compound  method  remark  W_sep [J/m2]
BaGeO3(001) [P2_12_12_1]/SiB3(110) [Imma] interface  ML-r²SCAN+rVV10  this method failed a lab check  1.5